Machine-learning estimates, not calculations

## SiC, interstitial Cu carrying total charge 0, 4H
estimated r2SCAN results
energy barrier for diffusion (excluding formation): 1.16 eV

## GeO2 (space group P42/mnm), H atom at an interstitial site [-1], rutile
estimated HSE06 results
energy barrier for diffusion (excluding formation): 0.79 eV

## CdTe (space group F-43m), diffusing Cr interstitials with charge +1, zinc-blende
ML-estimated r2SCAN results
diffusion barrier: 0.52 eV

## BeO, In on interstitial sites carrying total charge +1, wurtzite
ML-r2SCAN results
migration barrier: 0.83 eV

## ZnSe (space group F-43m), Sb_Zn with a neighbouring V_Zn in charge state +1, zinc-blende
estimated r2SCAN results
migration energy: 1.81 eV